# ML estimates for materials that may not exist

ML-r²SCAN+rVV10 run on Y2Zr2AlIr10 in Cmm2, no. 35 finished: bulk modulus B0 = 238 GPa
ML-DFT-r2SCAN run on Zr6NbZn in I4/mmm, no. 139 finished: ΔEf = 0.00 eV/atom
ML-r²SCAN+rVV10 with HSE06 band edges run on MgBeTe2 in I-42d, interstitial Be (remark: further charges may be stable) finished: transition level ε(0/-1) measured from the VBM = 2.57 eV
ML-DFT-r2SCAN run on KSbSe2(001) surface in C2/c, no. 15, from the bulk band edges finished: ionization potential = 4.73 eV
ML-DFT-r2SCAN run on sodium disulphide in P63/mmc, no. 194, 300 K finished: isotopically pure lattice thermal conductivity = 1.89 W/(m·K)
ML-r²SCAN with HSE06 band edges run on Lu on AlN(10-10) (remark: this method failed a lab check) finished: n-SBH = 2.35 eV
an ML model of the study of a defect (r²SCAN+rVV10, against HSE06's band edges) run on Al2SbAs in I-42d, no. 122, Mg substitutional on Al (remark: further charges may be stable) finished: defect formation energy E_f (EF at midgap, most favorable chemical potentials) = 0.41 eV
ML-DFT-r2SCAN run on Na2SrCeO4 in Pbcn, no. 60 finished: effective mass of holes = 3.9 mₑ
ML-DFT-r2SCAN run on Ca3Ti12Ni5N15 in P6mm, (30-31) surface finished: electron work function = 3.26 eV
ML-r²SCAN+rVV10 run on Cd2In2Se5 in R3m, no. 160 (remark: without LO-TO splitting) finished: highest Γ-point phonon frequency = 237 cm^-1
ML-r²SCAN+U run on TlCrP2O7 in P21/c, no. 14 finished: effective mass of electrons = 4.9 mₑ
ML-r²SCAN+U and HSE06 run on NaNiAl2(PO4)3·2H2O in C2/c, no. 15 finished: clamped-ion dielectric permittivity ε(∞) = 2.53
ML-r²SCAN+rVV10 run on amorphous B28.6Si8Hf1.5O61.9 (remark: a learned potential made the glass) finished: E = 34.0 GPa
ML-DFT-r2SCAN run on amorphous Y12.7Hf12.7Al7.1La4.9O62.5 (remark: a learned potential made the glass) finished: static dielectric constant ε0 = 18.2
ML-r²SCAN+rVV10 run on germanium ditelluride(010) surface in P21/c, no. 14 finished: ionization potential = 5.09 eV
ML-RPBE run on V2CoGe(100) surface in P21/m, no. 11 finished: RPBE ΔE_ads(*N) = -1.36 eV
ML-r²SCAN and r²SCAN+rVV10 run on Ca2SnSb6Te12 in P21 finished: static dielectric constant = 95
an ML model of a dielectric-dependent hybrid + spin-orbit coupling run on PbSnxTi1−xO3 (x = 0.5)/BaZrO3, coherently strained to (001)-oriented SrZr0.5Ti0.5O3 (remark: this method failed a lab check) finished: Ev(PbSn0.5Ti0.5O3) - Ev(BaZrO3) = 1.06 eV
ML-r²SCAN+U run on RbScBP2O8(OH) in P3m1, neutral O vacancy, O-rich finished: formation enthalpy = 4.32 eV
ML-DFT-r2SCAN run on amorphous Mg31.5Bi14.8O53.7 (remark: a learned potential made the glass) finished: static dielectric constant ε0 = 15.8
ML-HSE06 + spin-orbit coupling run on Si1−xGex (x = 0.6875)/Si1−xGex (x = 0.90625), coherently strained to (001)-oriented Si0.375Ge0.625 (remark: this method failed a lab check) finished: Ev(Si0.3125Ge0.6875) - Ev(Si0.09375Ge0.90625) = -0.23 eV
ML-DFT-r2SCAN run on CsBS2(10-1) surface in C2/c, no. 15 finished: E_surf = 0.11 J/m^2
an ML model of a learned potential run on amorphous Si73Ta27 oxynitride with 32% N finished: density = 4.06 g/cm3
ML-r²SCAN with HSE06's shift run on amorphous titanium-selenium (21 at.% Ti and 79 at.% Se) (remark: a learned potential made the glass; this method failed a lab check) finished: estimated Tauc-plot optical bandgap = 1.46 eV
ML-r²SCAN+rVV10 run on Bi(0001) deposited on LaAlO3(10−14) (rhombohedral perovskite type) (remark: this method failed a lab check) finished: interfacial cleavage energy = 0.39 J/m^2
ML-DFT-HSE06 run on iron tetraphosphide(010) surface in Cc, no. 9, from the bulk band edges finished: ionization potential = 5.82 eV
ML-DFT-r2SCAN run on TiMn2Mo5 in I4/mmm finished: rigidity modulus = 89 GPa
ML-r²SCAN with HSE06's shift run on non-crystalline Te-doped Nb2O5 (11 cation % Te) (remark: a learned potential made the glass; this method failed a lab check) finished: estimated Tauc-plot optical bandgap = 3.99 eV
ML-r²SCAN+rVV10 run on WSe2(0001) covered by triclinic HfZrO4(001) [baddeleyite (001)] (remark: this method failed a lab check) finished: work of separation (WoS) = 0.38 J/m^2
ML-r²SCAN+rVV10 run on RuAl(110) on Ta2B(101) (CuAl2 structure) (remark: this method failed a lab check) finished: interfacial cleavage energy = 4.63 J/m^2
ML-DFT-HSE06 run on Ba2MgScVO7 in Cm, no. 8 finished: clamped-ion dielectric permittivity ε(∞) = 4.08
ML-DFT-r2SCAN run on Ca4Cd3Sb in I4/mmm, (101) surface finished: electron work function = 2.93 eV